ML-HSE06 + SOC gives the InₓGa₁₋ₓAs (x = 0.6875)/AlₓGa₁₋ₓSb (x = 0.125) heterojunction, strained to InAs (110) (remark: this method failed a lab check) a CBO (Al₀.₁₂₅Ga₀.₈₇₅Sb relative to In₀.₆₈₇₅Ga₀.₃₁₂₅As) of 1.1 eV.

ML-HSE06 + SOC gives the HgₓZn₁₋ₓS (x = 0.3125)/ZnₓMg₁₋ₓS (x = 0.9375) heterojunction, strained to In₀.₅Al₀.₅As (001) (remark: this method failed a lab check) a CBO (Zn₀.₉₃₇₅Mg₀.₀₆₂₅S relative to Hg₀.₃₁₂₅Zn₀.₆₈₇₅S) of 0.7 eV.

ML-HSE06 + SOC predicts that the In₀.₅Al₀.₁₈₇₅Ga₀.₃₁₂₅As/Al₀.₁₈₇₅Ga₀.₈₁₂₅As₀.₂₅P₀.₇₅ heterojunction, strained to GaAs (001) (remark: this method failed a lab check) has a CBO (Al₀.₁₈₇₅Ga₀.₈₁₂₅As₀.₂₅P₀.₇₅ relative to In₀.₅Al₀.₁₈₇₅Ga₀.₃₁₂₅As) of 0.3 eV.

ML-HSE06 + SOC gives the ZnₓCd₁₋ₓSe (x = 0.5625)/In₀.₃₁₂₅Al₀.₆₈₇₅As₀.₁₈₇₅Sb₀.₈₁₂₅ heterojunction, strained to GaSb (001) (remark: this method failed a lab check) a CBO (In₀.₃₁₂₅Al₀.₆₈₇₅As₀.₁₈₇₅Sb₀.₈₁₂₅ relative to Zn₀.₅₆₂₅Cd₀.₄₃₇₅Se) of 0.9 eV.

ML-HSE06 + SOC predicts that the InₓGa₁₋ₓN (x = 0.125)/CdₓZn₁₋ₓO (x = 0.0625) heterojunction, strained to Cd₀.₂₅Zn₀.₇₅O (0001) (remark: this method failed a lab check) has a CBO (Cd₀.₀₆₂₅Zn₀.₉₃₇₅O relative to In₀.₁₂₅Ga₀.₈₇₅N) of -0.1 eV.

ML-HSE06 + SOC predicts that CdS0.3125Se0.6875/AlAs0.9375Sb0.0625 on GaSb(001) (remark: this method failed a lab check) has a CBO (AlAs₀.₉₃₇₅Sb₀.₀₆₂₅ relative to CdS₀.₃₁₂₅Se₀.₆₈₇₅) of 0.7 eV.

ML-HSE06 + SOC predicts that In0.6875Al0.3125As/InAs on InP(001) (remark: this method failed a lab check) has a CBO (InAs relative to In₀.₆₈₇₅Al₀.₃₁₂₅As) of -0.4 eV.

ML-HSE06 + SOC predicts that Al0.125Ga0.875Sb/In0.3125Ga0.6875As on GaP(110) (remark: this method failed a lab check) has a CBO (In₀.₃₁₂₅Ga₀.₆₈₇₅As relative to Al₀.₁₂₅Ga₀.₈₇₅Sb) of 0.1 eV.

ML-HSE06 + SOC predicts that the Cd₀.₈₁₂₅Mg₀.₁₈₇₅S₀.₃₇₅Se₀.₆₂₅/CdSe₁₋ₓTeₓ (x = 0.3125) heterojunction, strained to ZnSe₀.₅Te₀.₅ (001) (remark: this method failed a lab check) has a CBO (CdSe₀.₆₈₇₅Te₀.₃₁₂₅ relative to Cd₀.₈₁₂₅Mg₀.₁₈₇₅S₀.₃₇₅Se₀.₆₂₅) of -0.1 eV.

ML-HSE06 + SOC predicts that In0.0625Ga0.9375As/Si0.375Ge0.625 on GaAs(110) (remark: this method failed a lab check) has a CBO (Si₀.₃₇₅Ge₀.₆₂₅ relative to In₀.₀₆₂₅Ga₀.₉₃₇₅As) of 0.0 eV.

ML-HSE06 + SOC predicts that the InₓGa₁₋ₓAs (x = 0.75)/In₀.₆₂₅Al₀.₃₇₅As₀.₆₈₇₅P₀.₃₁₂₅ heterojunction, strained to GaSb (110) (remark: this method failed a lab check) has a CBO (In₀.₆₂₅Al₀.₃₇₅As₀.₆₈₇₅P₀.₃₁₂₅ relative to In₀.₇₅Ga₀.₂₅As) of 0.5 eV.

ML-HSE06 + SOC predicts that the InₓAl₁₋ₓP (x = 0.5)/GaP₁₋ₓSbₓ (x = 0.4375) heterojunction, strained to Al₀.₆₂₅Ga₀.₃₇₅As (001) (remark: this method failed a lab check) has a CBO (GaP₀.₅₆₂₅Sb₀.₄₃₇₅ relative to In₀.₅Al₀.₅P) of 0.3 eV.